{"compound": "CaP2N4", "space_group": "No. 9", "system": "point defect S_P", "method": "ML-DD-RSH-CAM", "remark": "further charges may be stable", "(1+/0) CTL above the VBM [eV]": 3.55}
{"compound": "W2B (101) (CuAl2 structure)–CuAu (101) interface", "method": "ML-r2SCAN+rVV10", "remark": "this method failed a lab check", "work of separation (WoS) [J/m²]": 3.63}